Estimated by a model fitted to DFT

Fm-3m GdSb(100) on an Im-3m Cs(110) substrate / ML-r2SCAN+rVV10 / ideal work of separation (W_sep): 0.89 J/m²
P-3m1 NiTe2(0001) on a R-3m Sb2Te3(0001) substrate / ML-r2SCAN+rVV10 (remark: this method failed a lab check: work of separation) / ideal work of separation (W_sep): 0.31 J/m²
P6_3/mmc Ti3SiC2(0001) on a C2/c CaAl4O7(110) substrate / ML-r2SCAN+rVV10 (remark: this method failed a lab check: work of separation) / ideal work of separation (W_sep): 2.4 J/m²
P4/mbm V3B2(100) on Fm-3m ThSe(100) / ML-r2SCAN+rVV10 / ideal work of separation (W_sep): 2.98 J/m²